Approximate values: calculated results with some random noise added.

Method: approximate hybrid DFT (HSE06); property: transition level ε(0/2−) measured from the VBM; structure: La substituting for Hf adjacent to La substituting for Hf in monoclinic HfO₂ (P2₁/c, #14) (remark: the host may rearrange around La_Hf–La_Hf(0)); value: 1.05 eV.
Based on approximate PBE0, the transition level ε(−/3−) measured from the VBM for Sr substituting for Hf adjacent to Y substituting for Zr in ordered Hf₀.₅Zr₀.₅O₂ (Pc, #7, ordered alloy) is estimated at 1.6 eV.
According to approximate DFT (r2SCAN), the transition level ε(0/−) measured from the VBM for F on S's site next to interstitial H in 2H-MoS2 (P63/mmc) equals about 1.0 eV.
Approximate DFT (r2SCAN) puts the transition level ε(−/2−) measured from the VBM for B on Si's site next to C on Si's site in beta-Si3N4 (P63/m) at 3.9 eV.
Entry for a vacancy of Si next to interstitial H in HfSiO4 (I41/amd) (remark: the host may rearrange around v_Si–H_i(+1); the host may rearrange around v_Si–H_i(0)): approximate PBE0 transition level ε(+/0) measured from the VBM = 2.03 eV.
In the approximate DFT (r2SCAN) description of Ca substituting for Ga adjacent to an O vacancy in beta-Ga₂O₃ (C2/m, #12), the transition level ε(+/−) measured from the VBM is 2.10 eV.
For F on O's site next to N on O's site in hexagonal La2O3 (P-3m1) (remark: the host may rearrange around F_O–N_O(+6); F_O–N_O(+6) may not be converged; the host may rearrange around F_O–N_O(+5); F_O–N_O(+5) may not be converged), the transition level ε(6+/5+) measured from the VBM expected from approximate PBE0 is about 1.36 eV.
Going by approximate PBE0, the transition level ε(2−/3−) measured from the VBM for Sc substituting for Al adjacent to a N vacancy in AlN (remark: at or just beyond a band edge in HSE06) should be about 5.8 eV.
With exchange and correlation described by approximate PBE0, the transition level ε(+/0) measured from the VBM for Al substituting for Sc adjacent to F substituting for O in cubic Sc₂O₃ (Ia3̄, #206) is about 5.3 eV.
For Ca substituting for Y adjacent to Ca substituting for Y in cubic Y₂O₃ (remark: the host may rearrange around Ca_Y–Ca_Y(+1)), the transition level ε(+/0) measured from the VBM at the approximate PBE0 level of theory is about 0.46 eV.
The short answer is that the approximate DFT (r2SCAN) transition level ε(−/2−) measured from the VBM for Mg substituting for Sc adjacent to an O vacancy in C-type Sc₂O₃ (remark: at or just beyond a band edge in HSE06) is about 4.93 eV.
The approximate PBE0 number for the transition level ε(+/0) measured from the VBM of Hf substituting for In adjacent to Zn substituting for In in bixbyite In₂O₃ (Ia3̄, #206) is about 1.24 eV.
System: Ca on Al's site next to Ge on Al's site in α-Al2O3 (R-3c); functional: approximate hybrid DFT (HSE06); transition level ε(+/0) measured from the VBM: 0.6 eV.
Next is Be substituting for Ga adjacent to Sc substituting for Ga in GaN, where approximate hybrid DFT (HSE06) puts the transition level ε(0/−) measured from the VBM at about 0.31 eV.
Density functional theory with approximate DFT (r2SCAN) puts the transition level ε(2−/3−) measured from the VBM for C substituting for O adjacent to Mg substituting for Al in alpha-Al₂O₃ (R3̄c, #167) (remark: C_O–Mg_Al(-3) has rearranged away from the named sites) at 4.1 eV.
System: Ga substituting for Sn in alpha-SnO; functional: approximate hybrid DFT (HSE06); transition level ε(0/−) measured from the VBM: about 0.3 eV.
For a system consisting of N substituting for O adjacent to Sr substituting for Hf in ordered Hf₀.₅Zr₀.₅O₂ (Pc, #7, ordered alloy), the approximate DFT (r2SCAN) transition level ε(2+/+) measured from the VBM is 0.5 eV.
The approximate hybrid DFT (HSE06) functional places the transition level ε(7+/5+) measured from the VBM for N on O's site next to Ti on Zr's site in monoclinic ZrO2 (P21/c) (remark: N_O–Ti_Zr(+7) may not be converged; N_O–Ti_Zr(+5) may not be converged) at -0.11 eV.
